Estimated by a model fitted to DFT

compound  case  functional  charge-conserving binding energy for Br_O(+1) + Li_Hf(-3) → Br_O–Li_Hf(-2) [eV]
polar orthorhombic HfO2  Br replacing an O atom next to substitutional Li on the Hf sublattice  ML-estimated HSE06  1.94